AgCuGaAlS4 (P-1) | ML-r2SCAN+rVV10 | estimated electronic band gap 1.62 eV
ClDyMnO6Te2 (P2_1/c, #14) | ML-r2SCAN+U (remark: 4f levels left out) | estimated electronic band gap 3.28 eV
Cu14Hf7Li2O37 (P6_3/mmc, #194) | ML-r2SCANh | estimated electronic band gap 1.36 eV
Cs3Te22 (Amm2, #38) | ML-r²SCAN | estimated electronic band gap 0.00 eV
As8Bi9RbTe2 (R3m, #160) | ML-r2SCAN+rVV10 | estimated electronic band gap 0.00 eV
Ca3Si2N2 (P21/m) | ML-r²SCAN | estimated electronic band gap 0.00 eV
Rb2Mg2SbAs (P4mm) | ML-r2SCAN+rVV10 | estimated electronic band gap 1.49 eV
Al5MnO9 (P2/m, #10) | ML-r2SCAN+U | estimated electronic band gap 1.47 eV